A fitted model's guesses for real and hypothetical materials (not first-principles results).

Ir3Ag on amorphous ZrO2 by ML-DFT (r2SCAN) (remark: a learned potential made the glass) => W_sep (unrelaxed) 1.2 J m-2
Re₃Sc/a-Al₂O₃ interface by ML-DFT (r2SCAN) (remark: a learned potential made the glass) => W_sep (unrelaxed) 3.2 J m-2
Ru3Be on amorphous ZrO2 with 7 O/nm² between them by ML-DFT (r2SCAN) (remark: a learned potential made the glass) => W_sep (unrelaxed) 2.8 J m-2
Hf3Sr on amorphous HfSiO4 with 2 O/nm² between them by ML-DFT (r2SCAN) (remark: a learned potential made the glass) => W_sep (unrelaxed) 2.4 J m-2
Mg₃Ba/a-ZrO₂ interface by ML-DFT (r2SCAN) (remark: a learned potential made the glass) => W_sep (unrelaxed) 2.1 J m-2
La₃Ru/a-HfSiO₄ interface by ML-DFT (r2SCAN) (remark: a learned potential made the glass) => W_sep (unrelaxed) 2.5 J m-2
GaTi on amorphous HfO2 by ML-DFT (r2SCAN) (remark: a learned potential made the glass) => W_sep (unrelaxed) 2.3 J m-2
crystalline TiZrC₂/a-SiO₂ interface by ML-DFT (r2SCAN) (remark: a learned potential made the glass) => W_sep (unrelaxed) 1.0 J m-2